Surrogate-model predictions

MnPt(110) [P4/mmm]/Cu6Sn5(100) [C2/c] interface; surrogate r²SCAN+rVV10; work per unit area to separate the interface into two free surfaces: 2.5 J m⁻²
Nb5Te4(100) [I4/m]/Cu2O(110) [Pn-3m] interface; surrogate r²SCAN+rVV10 (remark: this method failed a lab check: work of separation); work per unit area to separate the interface into two free surfaces: 0.8 J m⁻²
Fe(110) [Im-3m]/CuS2(110) [Pa-3] interface; surrogate r²SCAN+rVV10; work per unit area to separate the interface into two free surfaces: 2.9 J m⁻²
PtGe2(010) [Pnnm]/Hf3AlN(010) [Cmcm] interface; surrogate r²SCAN+rVV10; work per unit area to separate the interface into two free surfaces: 3.6 J m⁻²
Al(110) [Fm-3m]/GeO2(10-11) [P3121] interface; surrogate r²SCAN+rVV10 (remark: this method failed a lab check: work of separation); work per unit area to separate the interface into two free surfaces: 1.8 J m⁻²
NbIr(101) [P4/mmm]/W5Si3(110) [I4/mcm] interface; surrogate r²SCAN+rVV10; work per unit area to separate the interface into two free surfaces: 4.8 J m⁻²
Hf2Si(001) [I4/mcm]/TlInS2(0001) [P63/mmc] interface; surrogate r²SCAN+rVV10 (remark: this method failed a lab check: work of separation); work per unit area to separate the interface into two free surfaces: 0.9 J m⁻²
Y2BiO2(001) [I4/mmm]/MnSe(100) [Fm-3m] interface; surrogate r²SCAN+rVV10 (remark: this method failed a lab check: work of separation); work per unit area to separate the interface into two free surfaces: 1.8 J m⁻²
AgBr(110) [Fm-3m]/ZnS(10-10) [P63mc] [4H polytype] interface; surrogate r²SCAN+rVV10; work per unit area to separate the interface into two free surfaces: 0.6 J m⁻²
P63/mmc NbSe2(0001) on P63/mmc Ti2InN(0001); surrogate r²SCAN+rVV10; work per unit area to separate the interface into two free surfaces: 2.9 J m⁻²
Th2N2Te(102) [I4/mmm]/KZnF3(100) [Pm-3m] interface; surrogate r²SCAN+rVV10; work per unit area to separate the interface into two free surfaces: 1.5 J m⁻²
LaSb5O12(10-14) [R-3m]/InGaAs2(100) [P-4m2] [zincblende (110)] interface; surrogate r²SCAN+rVV10; work per unit area to separate the interface into two free surfaces: 0.9 J m⁻²
Sr3SnO(110) [Pm-3m]/Cs2S(100) [Pnma] interface; surrogate r²SCAN+rVV10 (remark: this method failed a lab check: work of separation); work per unit area to separate the interface into two free surfaces: 0.5 J m⁻²
BaTe(100) [Fm-3m]/TeO3(01-12) [R-3c] interface; surrogate r²SCAN+rVV10; work per unit area to separate the interface into two free surfaces: 2.1 J m⁻²
P-6m2 LiPd(10-11) on I4/mcm CuAl2(110); surrogate r²SCAN+rVV10; work per unit area to separate the interface into two free surfaces: 2.7 J m⁻²
CuNbO3(110) [C2/m]/SnTe(110) [Fm-3m] interface; surrogate r²SCAN+rVV10; work per unit area to separate the interface into two free surfaces: 0.6 J m⁻²
Ru(10-11) [P63/mmc]/Cr(110) [Im-3m] interface; surrogate r²SCAN+rVV10; work per unit area to separate the interface into two free surfaces: 5.2 J m⁻²
CoGe2(110) [Cmce]/ZnSnP2(101) [I-42d] interface; surrogate r²SCAN+rVV10 (remark: this method failed a lab check: work of separation); work per unit area to separate the interface into two free surfaces: 2.1 J m⁻²
Rh(110) [Fm-3m]/MoS2(0001) [R3m] interface; surrogate r²SCAN+rVV10 (remark: this method failed a lab check: work of separation); work per unit area to separate the interface into two free surfaces: 1.9 J m⁻²
HfTe3(001) [P21/m]/CsCuO(010) [Cmcm] interface; surrogate r²SCAN+rVV10 (remark: this method failed a lab check: work of separation); work per unit area to separate the interface into two free surfaces: 0.4 J m⁻²
Ti3InN(100) [Pm-3m]/AgAlO2(10-10) [P63/mmc] interface; surrogate r²SCAN+rVV10 (remark: this method failed a lab check: work of separation); work per unit area to separate the interface into two free surfaces: 2 J m⁻²
PbTiO3(110) [Pm-3m]/Mg2Sn(110) [Fm-3m] interface; surrogate r²SCAN+rVV10; work per unit area to separate the interface into two free surfaces: 1.6 J m⁻²
CaAg(010) [Cmcm]/LaBO3(011) [Pnma] interface; surrogate r²SCAN+rVV10 (remark: this method failed a lab check: work of separation); work per unit area to separate the interface into two free surfaces: 1.3 J m⁻²
PbTe(100) [Fm-3m]/CaTiO3(001) [Pnma] interface; surrogate r²SCAN+rVV10; work per unit area to separate the interface into two free surfaces: 0.4 J m⁻²